La4Sn3 (room temperature) — ML-estimated ΔH_f: -0.81 eV per atom
KLaHf₂O₆ (room temperature) — ML-estimated ΔH_f: -3.65 eV per atom
RbAlIn₂Ag₂F₁₂ (room temperature) — ML-estimated ΔH_f: -2.74 eV per atom
B₄.₂₂₂Ti₀.₇₅C₀.₂₅ (room temperature) — ML-estimated ΔH_f: -0.18 eV per atom
cubic Ti₀.₅Zr₀.₅H₁.₅ (Fm3̄m, cubic) (room temperature) — ML-estimated ΔH_f: -0.55 eV per atom
Nb2ZnCo3O9 (room temperature) — ML-estimated ΔH_f: -2.13 eV per atom
HfNa (room temperature) — ML-estimated ΔH_f: 0.22 eV per atom
tetragonal CuI₂ (I4₁/acd, tetragonal) (room temperature) — ML-estimated ΔH_f: -0.21 eV per atom
F₅W (room temperature) — ML-estimated ΔH_f: -2.60 eV per atom
IF₃ (room temperature) — ML-estimated ΔH_f: -1.32 eV per atom
CuSbBr5 (room temperature) — ML-estimated ΔH_f: -0.53 eV per atom
K2NdNaCl6 (room temperature) — ML-estimated ΔH_f: -2.46 eV per atom